Estimates for ideal, clean interfaces

Within ML-predicted r2SCAN+rVV10, DyH2 (111) (Fm-3m) on top of CoGa3 (001) (P4_2/mnm) is found to have a separation work of 2 J/m².

Within ML-predicted r2SCAN+rVV10, CrO2 (110) (P4_2/mnm) on top of CaCd2As2 (0001) (P-3m1) (remark: this method failed a lab check: work of separation) is found to have a separation work of 1.1 J/m².

Within ML-predicted r2SCAN+rVV10, In (101) (I4/mmm) on top of SrPd2 (100) (Fd-3m) is found to have a separation work of 2.2 J/m².

TbTe (100) (Fm-3m) on top of TaAs (001) (I4_1md) was studied in ML-predicted r2SCAN+rVV10, where its separation work equals 1.8 J/m².

Within ML-predicted r2SCAN+rVV10, Zr (10-11) (P6_3/mmc) on top of Ba2OTe (001) (P4/nmm) (remark: this method failed a lab check: work of separation) is found to have a separation work of 0.9 J/m².

Pm-3m CoAl(100) on Fm-3m Co2MnSi(211) was studied in ML-predicted r2SCAN+rVV10, where its separation work equals 4.8 J/m².

Within ML-predicted r2SCAN+rVV10, TaSb2 (20-1) (C2/m) on top of SrO (100) (Fm-3m) (remark: this method failed a lab check: work of separation) is found to have a separation work of 0.6 J/m².

Pt3Sn(111) on LaScO3(100) (orthorhombic perovskite structure) was studied in ML-predicted r2SCAN+rVV10 (remark: this method failed a lab check: a work of adhesion's change between two substrates), where its ideal work of separation (W_sep) equals 1.2 J/m².

C2/m Nb2Se(100) on Im-3m Nb(110) was studied in ML-predicted r2SCAN+rVV10, where its separation work equals 3.3 J/m².

VP (10-10) (P6_3/mmc) on top of Sr3Ti2O7 (001) (I4/mmm) was studied in ML-predicted r2SCAN+rVV10 (remark: this method failed a lab check: work of separation), where its separation work equals 0.5 J/m².

Within ML-predicted r2SCAN+rVV10, NiSi (001) (Pnma) on top of Cr3C (011) (Pnma) is found to have a separation work of 4.2 J/m².

Within ML-predicted r2SCAN+rVV10, Bi2Te2S (0001) (R-3m) on top of GaS (0001) (P6_3/mmc) is found to have a separation work of 0.2 J/m².